Neural-network predictions for real and hypothetical materials.

- monoclinic CrLaMgO₆Sn (space group Pc, No. 7): ML-HSE predicted band gap 4.19 eV
- cubic Mg₃O₆Te (space group Ia-3, No. 206): ML-HSE predicted band gap 4.59 eV
- cubic O₂₁P₆Si₃Zr₂ (space group I-43m, No. 217): ML-evGW0 predicted band gap 7.02 eV
- tetragonal AgAl₆GaS₃Te₈ (space group P-42m, No. 111): ML-HSE06 with spin-orbit coupling predicted band gap 1.73 eV
- LaCuP2Se6S (space group P1): ML-HSE predicted band gap 2.13 eV
- rhombohedral InS₂₁Si₃Y₉ (space group R3, No. 146): ML-HSE predicted band gap 2.97 eV
- BiP (space group P-62m): ML-GW (G0W0 from HSE06) predicted band gap 0.14 eV
- orthorhombic potassium cobalt iron oxide KCoFeO₄ (space group Pna2₁, No. 33): ML-HSE predicted band gap 2.78 eV
- triclinic ordered Bi₂Se₀.₇₅S₂.₂₅ (space group P-1, No. 2): ML-DD-RSH-CAM with spin-orbit coupling predicted band gap 1.04 eV
- Li4Cu2NiPd (space group Pmn21): ML-DD-r2SCANH with spin-orbit coupling predicted band gap 0.44 eV
- Rb3BiO3 (space group I-43m): ML-G0W0 with spin-orbit coupling predicted band gap 5.00 eV
- Mg3MnSe4 (space group Pmn21): ML-HSE predicted band gap 3.59 eV
- monoclinic BiKO₆SrTe (space group Pc, No. 7): ML-HSE predicted band gap 3.01 eV
- K3AlAs2 (space group C2/c): ML-evGW0 predicted band gap 1.99 eV
- orthorhombic barium samarium sulfide BaSm₂S₄ (space group Pnma, No. 62): ML-HSE (remark: 4f levels left out) predicted band gap 2.56 eV
- tetragonal sodium lithium vanadium sulfide NaLi₂VS₄ (space group I-42m, No. 121): ML-HSE predicted band gap 2.39 eV